Sr₂Ir₃CuZn₄ [P4/mnc] by ML-r2SCAN => E_coh 3.8 eV/atom
La₂LuZr₄S₁₀ [Cmcm] by ML-r2SCAN => E_coh 5.9 eV/atom
La3Al3Ga3Fe4Ag [P63mc] by ML-r2SCAN => E_coh 4.1 eV/atom
ZrF₄ (zirconium(IV) fluoride) [P2₁/c] by ML-r2SCAN => E_coh 5.9 eV/atom
GeSiB5 [C2] by ML-r²SCAN+rVV10 => E_coh 5.8 eV/atom
NaAuS₂ [P4/mbm] by ML-r²SCAN+rVV10 => E_coh 3.3 eV/atom
Re₅Ga [Cmmm] by ML-r2SCAN => E_coh 6.8 eV/atom
VGa₁₀ [Fd3̄m] by ML-r2SCAN => E_coh 3.0 eV/atom
Bi₃Mg₂Ta₃O₁₄ [R3̄m] by ML-r2SCAN => E_coh 5.8 eV/atom
Al₁₅Zr₁₆AsO₅₆ [R3̄m] by ML-r2SCAN => E_coh 6.9 eV/atom
Ca2CrS3 [Immm] by ML-r2SCAN => E_coh 4.6 eV/atom
Fe₂TaC₆ [P3m1] by ML-r2SCAN => E_coh 6.6 eV/atom
Mg3Pt2As2 [P-62m] by ML-r2SCAN => E_coh 3.8 eV/atom
Mg4TiTeWO12 [Cmcm] by ML-r²SCAN+rVV10 => E_coh 5.6 eV/atom
Mn2IrS5 [Cm] by ML-r²SCAN+rVV10 => E_coh 4.4 eV/atom
Cs₆Ho₂Sc₃I₁₂Br₉ [C2/c] by ML-r²SCAN+rVV10 => E_coh 3.6 eV/atom
NbCuTi [I4mm] by ML-r2SCAN => E_coh 5.0 eV/atom
PdGe (palladium monogermanide) [P6/mmm] by ML-r²SCAN+rVV10 => E_coh 4.5 eV/atom
ScGd2Te3 [Imm2] by ML-r²SCAN+rVV10 => E_coh 4.8 eV/atom
C₁₃H₁₀Ag₃As₂IO₅ [P1̄] by ML-r²SCAN+rVV10 => E_coh 4.8 eV/atom
La6RhGe2 [P-62m] by ML-r2SCAN => E_coh 4.8 eV/atom
SrTiNb3 [Cmcm] by ML-r2SCAN => E_coh 4.9 eV/atom
Li₂Ta₅Ru₃Ir₃Al₂Sb₃ [Imm2] by ML-r2SCAN => E_coh 6.1 eV/atom
Ca₃GaAl₃ [Imm2] by ML-r2SCAN => E_coh 3.2 eV/atom
SrFe₆SiNiSn₄ [Cmmm] by ML-r2SCAN => E_coh 4.1 eV/atom
NiPt₄MnGe₂ [P4/mmm] by ML-r2SCAN => E_coh 5.2 eV/atom
Ba4SnS5 [I4/mmm] by ML-r²SCAN+rVV10 => E_coh 4.8 eV/atom
Ce2Au5Sn [I4mm] by ML-r2SCAN => E_coh 4.2 eV/atom
Ta₃Ti₆Fe₂Sn₁₈Ge₂ [P2/m] by ML-r2SCAN => E_coh 4.2 eV/atom
AlZn₁₄Ni₇Pd₁₄ [Cm] by ML-r2SCAN => E_coh 3.6 eV/atom
Al₃VNiGe₃B₈ [Cmcm] by ML-r2SCAN => E_coh 5.2 eV/atom
BaCa2Sb2 [P-3m1] by ML-r²SCAN+rVV10 => E_coh 3.7 eV/atom